Compound & Symmetry & Case & Theory & Surface energy per unit area [J/m2] \\
\hline
BeCa2P4Zn3 (010) & C2/m, monoclinic & - & ML-DFT (r2SCAN) & 0.76 \\
Sc4N & Cmce & (010) surface & ML-DFT (r2SCAN) & 1.23 \\